Estimates, from a fitted model

compound | ML-estimated fundamental gap [electron volts]
Rb1.5K0.5IrCl6: 1.57
Sb2Te0.9S2.1: 0.91
CsY(TeO3)2: 3.64
Ta4GaO8: 0.44
Ba0.5Sr1.5ZrCu2S5: 1.60
Ba0.2Sn0.8Te (Fm-3m): 0.42
Sr3V2Se9: 1.09
Zn0.73Hg0.27Se: 1.43
PrPt3O4: 0.61
RbSn2As3O12: 3.75
Li2NiSi3S8 (Fd-3m): 2.18
Si2Sb2S2Te3: 0.93
K0.01Na0.99Br: 7.02
Sn3TeSe6: 1.04
ZnGa6Se10: 2.34
CoBiSbS4: 0.96
V0.75Fe0.25S1.88: 0.65
Ba3LaNb3S12: 1.77
NaYTe2 (R-3m): 2.31
Ba1.5Sr0.5TbInSe5: 2.25
BCl0.6Br2.4: 4.78
BaBiNO5: 3.09
Yb0.98Tm0.02O (Fm-3m): 0.24
Y3MgAlS7: 3.09